Formula & Symmetry & Case & Theory & Remark & Result \\
\hline
Na4YbSi2Te6 & C2/m & - & ML-DFT-r2SCAN & - & reflectance in the transparent region below the gap 0.180 \\
BeCd$_{3}$S$_{8}$Si$_{2}$ & Cm & - & ML-r2SCAN + SOC & - & r2SCAN-calculated gap including spin-orbit effects 2.77 eV \\
SrSO4 & Pnma & Ba on Sr's site, in the growth that favours it most & ML-r2SCAN with HSE06 band edges & further charges may be stable & E$_{f}$(q = -1, E$_{F}$ = E$_{VBM}$) 7.07 eV \\
Al$_{4}$BaO$_{7}$ & Pmn2$_{1}$ & - & ML-DFT-r2SCAN & - & hole density-of-states effective mass 10.6 m₀ \\
C$_{15}$H$_{15}$Br$_{2}$Mn$_{2}$Ga$_{3}$O$_{3}$ & P$\bar{1}$ & - & ML-r2SCAN+rVV10 shifted to the HSE06 gap & - & α$_{direct}$ at λ = 589 nm 0.0 per μm \\
Cr$_{4}$F$_{2}$O$_{5}$ & P1 & - & ML-DFT-HSE06 & - & estimated E$_{g}$ (direct) 3.85 eV \\
Ba$_{3}$Se$_{7}$Th & Imm2 & temperature: 300 K & ML-r2SCAN+rVV10 & - & percent of heat-carrying phonon scattering due to four-phonon processes 7.1 \\
TiGeSi & Cmcm & - & ML-DFT-r2SCAN & - & unscreened free-electron (Drude) plasma energy 3.08 eV \\
ScHfSn4 & Amm2 & - & ML-DFT-r2SCAN & - & figure of merit ρ$_{0λ}$ 22.3 ×10⁻¹⁶ Ω m² \\
MgRb$_{2}$Se$_{4}$Ti & I$\bar{4}$2m & - & ML-r2SCAN+rVV10 & - & hole mass parallel to the c-axis 1.99 m₀ \\
Sr3In2P4 & C2/c & (010) surface & ML-DFT-r2SCAN & - & direction-averaged surface stress (tensile positive) 0.35 N/m \\
Au$_{3}$PtY$_{4}$ & P4/mmm & - & ML-DFT-r2SCAN & - & E$_{coh}$ (SOC) 5.05 eV atom⁻¹ \\
CrS$_{4}$Zr$_{2}$ & Cmc2$_{1}$ & - & ML-DFT-r2SCAN & - & cohesive energy 5.38 eV atom⁻¹ \\
As$_{12}$O$_{3}$V$_{23}$Zr$_{2}$ & I4/mmm & - & ML-DFT-HSE06 & - & max. atomic moment 1.38 μ_B \\
Al$_{2}$SeTe & R3m & - & ML-r2SCAN+rVV10 & - & average volume per atom 28.1 Å³ per atom \\
Ca6MnN5 & P63/mcm & - & ML-DFT-r2SCAN & - & estimated volume deformation potential of the minimum direct band gap -0.19 eV \\
Au$_{4}$Cs$_{4}$SiSn$_{3}$V & Cc & - & ML-DFT-r2SCAN & - & magnetization M 0.000 Bohr magnetons per atom \\
CsO$_{16}$V$_{7}$ & P$\bar{4}$ & - & ML-DFT-r2SCAN & - & specific heat at constant volume at 298 K 0.577 J/(g K) \\
Al$_{2}$CdPd$_{4}$Tl & Pbam & - & ML-DFT-r2SCAN & - & total DOS at the Fermi energy 0.338 per eV per atom \\
CuZn$_{3}$ & Pmmn & - & ML-DFT-r2SCAN & - & worst-axis ρ$_{0λ}$ 9.5 ×10⁻¹⁶ Ω m² \\
Dy$_{2}$GePd & Amm2 & - & ML-DFT-r2SCAN & - & solar absorptance α$_{s}$ (opaque) 48.0 % \\
manganese perrhenate (MnRe$_{2}$O$_{8}$) & C2/m & - & ML-r2SCAN+U+rVV10 shifted to the HSE06 gap & - & n at 589 nm 2.09 \\
Cu2ZnGeSeS3 & Cm & - & ML-DFT-r2SCAN & - & ionic dielectric constant 2.35 \\
CuO$_{6}$S$_{2}$Sr & P2$_{1}$/c & - & ML-DFT-r2SCAN & - & cohesive energy 4.63 eV atom⁻¹ \\
Cs$_{2}$Cu$_{3}$F$_{12}$Sn & R$\bar{3}$m & - & ML-r2SCAN+U & - & average volume per atom 16.7 Å³ per atom \\
MnSc2NbO6 & R-3 & - & ML-DFT-r2SCAN & - & elastic stiffness C12 144 GPa \\
HfIr$_{2}$Ni & P4/mmm & - & ML-DFT-r2SCAN & - & energy of the lowest non-ferromagnetic order relative to the ferromagnetic state 1 meV per magnetic atom \\
AlLaPd$_{2}$ & Fm$\bar{3}$m & - & ML-DFT-r2SCAN & - & reflectivity at 633 nm 54.9 % \\
K3NdYNb3O12 & P-62m & - & ML-DFT-r2SCAN & - & hydrostatic bulk modulus 123 GPa \\
cubic FePt$_{6}$Ir & Fm$\bar{3}$m, No. 225 & - & ML-DFT-r2SCAN & - & reflectivity at 633 nm 74.2 % \\
(C6H12O10)Cl2 & P-1 & - & ML-r2SCAN + SOC & - & r2SCAN-calculated gap including spin-orbit effects 3.59 eV \\
AgRh$_{5}$Ti$_{2}$ & Pbam & - & ML-DFT-r2SCAN & - & ε″ (interband, 1.25 eV) 39.5 \\